Compound	Functional	Remark	Effective work function [eV]
a-ZrO₂/Bi₃Zr interface	ML-DFT-r2SCAN	a learned potential made the glass; this method failed a lab check	3.93
a-ZrO₂/crystalline NbZrN₂ interface	ML-DFT-r2SCAN	a learned potential made the glass; this method failed a lab check	3.52
GaTi on amorphous HfO2	ML-DFT-r2SCAN	a learned potential made the glass; this method failed a lab check	3.78
largely disordered TlZn on amorphous Al2O3	ML-DFT-r2SCAN	a learned potential made the glass; this method failed a lab check	3.79
Os3Sr on amorphous HfO2 with 4.5 O/nm² between them	ML-DFT-r2SCAN	a learned potential made the glass; this method failed a lab check	3.66
crystalline HfMoC2 on amorphous HfO2	ML-DFT-r2SCAN	a learned potential made the glass; this method failed a lab check	4.15
a-ZrO₂/Al₃Cr interface	ML-DFT-r2SCAN	a learned potential made the glass; this method failed a lab check	3.63
a-SiO₂/Pt₃Ir interface	ML-DFT-r2SCAN	a learned potential made the glass; this method failed a lab check	5.12
a-HfO₂/CdPt interface, with 2 O/nm² at the interface	ML-DFT-r2SCAN	a learned potential made the glass; this method failed a lab check	5.01
a-HfO₂/crystalline Sc₃Be interface, with 7 O/nm² at the interface	ML-DFT-r2SCAN	a learned potential made the glass; this method failed a lab check	3.37
a-ZrO₂/BiHf interface	ML-DFT-r2SCAN	a learned potential made the glass; this method failed a lab check	3.67
crystalline PtZrC2 on amorphous HfO2	ML-DFT-r2SCAN	a learned potential made the glass; this method failed a lab check	4.35
a-Al₂O₃/largely disordered Zr₃Ni interface, with 2 O/nm² at the interface	ML-DFT-r2SCAN	a learned potential made the glass; this method failed a lab check	3.60
V3Ir on amorphous ZrO2	ML-DFT-r2SCAN	a learned potential made the glass; this method failed a lab check	4.07
a-HfO₂/Ni₃In interface	ML-DFT-r2SCAN	a learned potential made the glass; this method failed a lab check	4.07
a-Al₂O₃/Sr₃Al interface, with 7 O/nm² at the interface	ML-DFT-r2SCAN	a learned potential made the glass; this method failed a lab check	3.20